Surrogate-model predictions

Crystal  Symmetry  Case  Theory  Remark  Result
3C-SiC  -  complex of iron in an interstitial position and beryllium substituting for silicon  ML-DFT-HSE06  -  association energy (> 0 is attractive) for Fermi level at the valence band maximum 2.91 eV
TiO2  I41/amd  Fe migration by the interstitial mechanism, anatase, charge +2  estimated DFT-r2SCAN  -  migration barrier 0.8 eV
CdTe  -  zirconium–vacancy pair moving on the cadmium sublattice, charge state 0  ML-estimated DFT-r2SCAN  -  migration barrier 1.34 eV
monoclinic HfO2  P21/c  Be on Hf's site next to interstitial Li  estimated DFT-HSE06  -  association energy (> 0 is attractive) for Fermi level at the host's own trapped hole's level 0.86 eV
MgO  -  complex of bromine substituting for oxygen and aluminum substituting for magnesium  ML-estimated DFT-HSE06  -  association energy (> 0 is attractive) for neutral pair from neutral constituents 1.51 eV
InGaZnO4  P2/m  Ca on Ga's site next to interstitial Li, an ordered alloy  ML-estimated DFT-HSE06  -  association energy (> 0 is attractive) for (Ca_Ga–Li_i)[+] from Ca_Ga[0] + Li_i[+] 0.23 eV
cubic diamond (C)  -  complex of potassium in an interstitial position and an arsenic substitutional  ML-estimated DFT-HSE06  -  association energy (> 0 is attractive) for (As_C–K_i)[-] from As_C[0] + K_i[+] + 2 e⁻ 1.61 eV
AlN  -  diffusion of interstitial bismuth, charge state +3  ML-DFT-r2SCAN  -  migration barrier 1.79 eV
InP  -  complex of lanthanum substituting for indium and aluminum substituting for indium  ML-DFT-HSE06  -  association energy (> 0 is attractive) for neutral pair from neutral constituents 0.06 eV
AlAs  F-43m  Ta migration by the interstitial mechanism, zinc-blende, charge 0  ML-estimated DFT-r2SCAN  -  migration barrier 1.88 eV
Si  -  complex of manganese in an interstitial position and a carbon substitutional  ML-predicted DFT-HSE06  shallow levels aren't counted  E(+/0) - E_VBM 0.84 eV
GaAs  -  complex of nitrogen substituting for arsenic and silver substituting for gallium  estimated DFT-HSE06  shallow levels aren't counted  E(0/-) - E_VBM 0.16 eV
monoclinic ZrO2  -  complex of beryllium substituting for zirconium and beryllium substituting for zirconium  surrogate DFT-HSE06  shallow levels aren't counted  E(+/0) - E_VBM 0.52 eV
rutile SnO2  P42/mnm  interstitial F next to interstitial vanadium (V, which isn't a vacancy)  ML-estimated DFT-HSE06  shallow levels aren't counted  E(+/0) - E_VBM 2.74 eV
fluorite CaF2  -  complex of chlorine in an interstitial position and oxygen substituting for fluorine  ML-DFT-HSE06  -  association energy (> 0 is attractive) for (O_F–Cl_i)[+] from O_F[0] + Cl_i[+] 1.34 eV
alpha-quartz SiO2  P3221, No. 154  complex of tellurium substituting for oxygen and beryllium substituting for silicon  ML-estimated DFT-HSE06  -  association energy (> 0 is attractive) for neutral pair from neutral constituents 5.09 eV
zircon (ZrSiO4)  -  complex of copper substituting for zirconium and chlorine substituting for oxygen  ML-DFT-HSE06  -  association energy (> 0 is attractive) for (Cl_O–Cu_Zr)[0] from Cl_O[+] + Cu_Zr[-] 1.72 eV
corundum (Al2O3)  -  complex of iron substituting for aluminum and iron substituting for aluminum  ML-DFT-HSE06  -  association energy (> 0 is attractive) for Fermi level at the valence band maximum -1.36 eV
HfSiO4  I41/amd, No. 141  complex of a vacancy on the hafnium sublattice and aluminum substituting for hafnium  ML-predicted DFT-HSE06  shallow levels aren't counted  E(3-/5-) - E_VBM 2.69 eV
Ga2O3  C2/m, No. 12  diffusion of interstitial iron, β-phase, charge state 0  estimated DFT-r2SCAN  -  migration barrier 0.16 eV
YOF  R-3m, No. 166  diffusion of interstitial tellurium, rhombohedral, charge state -2  ML-predicted DFT-HSE06  -  migration barrier 1.62 eV
TaN  P-6m2, No. 187  zirconium–vacancy pair moving on the nitrogen sublattice, WC-type  ML-estimated DFT-r2SCAN  -  migration barrier 4.83 eV
tetragonal SrTiO3  I4/mcm, No. 140  complex of an oxygen interstitial and nitrogen in an interstitial position  surrogate DFT-HSE06  -  association energy (> 0 is attractive) for (N_i–O_i)[3-] from N_i[-] + O_i[2-] 0.36 eV
ceria (CeO2)  Fm-3m, No. 225  complex of copper substituting for cerium and beryllium substituting for cerium  ML-estimated DFT-HSE06  shallow levels aren't counted  E_CBM - E(2-/3-) 1.91 eV
α-quartz GeO2  P3121  Ga on Ge's site next to interstitial Fe  ML-predicted DFT-HSE06  -  association energy (> 0 is attractive) for neutral pair from neutral constituents 3.69 eV
2H-WSe2  P63/mmc  Nb on W's site next to Ta on W's site  ML-DFT-HSE06  -  association energy (> 0 is attractive) for (Nb_W–Ta_W)[2-] from Nb_W[-] + Ta_W[-] -0.6 eV
beta-Si3N4  P63/m, No. 176  complex of sulfur substituting for nitrogen and phosphorus substituting for nitrogen  ML-predicted DFT-HSE06  -  association energy (> 0 is attractive) for neutral pair from neutral constituents 0.3 eV
wurtzite ZnO  P63mc  In on Zn's site next to La on Zn's site  estimated DFT-HSE06  -  association energy (> 0 is attractive) for Fermi level at the valence band maximum -0.43 eV
ZnS  F-43m, No. 216  diffusion of interstitial scandium, zinc-blende, charge state +1  ML-DFT-HSE06  -  migration barrier 1.18 eV
In2O3  Ia-3, No. 206  diffusion of interstitial cobalt, bixbyite, charge state 0  surrogate DFT-r2SCAN  -  migration barrier 0.73 eV
diamond-cubic Ge  Fd-3m  interstitial Cr next to interstitial Li  ML-DFT-HSE06  -  association energy (> 0 is attractive) for (Cr_i–Li_i)[+] from Cr_i[0] + Li_i[+] 0.41 eV
GaN  -  complex of rhenium substituting for gallium and manganese substituting for gallium  estimated DFT-HSE06  -  association energy (> 0 is attractive) for (Mn_Ga–Re_Ga)[+] from Mn_Ga[-] + Re_Ga[2+] 1.22 eV